Machine-learned estimates follow: all values approximate what the named method would give, and none is a calculation or measurement. Some random noise has been added.

The short answer is that the ML-r2SCAN segregation energy for an extra Hf atom between lattice sites at the junction of ZrGe2 and SiGe(110) (remark: an idealized interface) is about -2.2 eV.
In this work, the binding energy for the nearest-neighbour pair of Ni substituting for Ge and an extra C atom between lattice sites in GeO2 (P42/mnm) (remark: all defects neutral) at the ML-HSE06 level is 1.6 eV.
In the case of the Fe_Mo substitutional defect as a nearest neighbour of one Pd atom in place of a host Mo atom in MoS2 (P63/mmc), the binding energy (drop in energy from two distant neutral defects to one neutral pair) from ML-HSE06 is 0.55 eV.
The short answer is that the ML-r2SCAN interfacial dopant segregation energy for the F interstitial at an interface site in the Mn5Ge3 (Mn5Si3 type)/SiGe(110) stack (remark: an idealized interface) is -1.9 eV.
The ML-HSE06 functional places the total vacancy-dopant binding energy for the vacancy-centred SSnV cluster in silicon (remark: all defects neutral) at 4.0 eV.
The value we adopt for the ML-HSE06 association energy (energy released on pairing, with all species neutral) of the nearest-neighbour configuration of a single Mn interstitial and the Re_B substitutional defect in bulk hexagonal BN is 1.7 eV.
Within the ML-HSE06 approximation, the pair binding energy for Ge at a site normally held by Hf with La at a site normally held by Hf as its nearest neighbour in hafnon, HfSiO4 (remark: all defects neutral) takes the value 0.7 eV.
Using ML-HSE06, we find that the binding energy (cost of moving the two defects far apart, all species neutral) for substitutional vanadium on the Ge site as a nearest neighbour of the Ni-on-Si substitution in SiGe, ordered as zinc blende (the real alloy is random) is 1.86 eV.
